# Values estimated by a neural network for real and hypothetical materials (not first-principles results)

ML-r2SCAN run on Li2AuIn in F-43m finished: phonon-limited resistivity at 300 K = 8.9 μΩ cm
ML-PBEsol run on C1 Hf2 in Fd-3m, No. 227 finished: phonon-limited resistivity at 300 K = 26.5 μΩ cm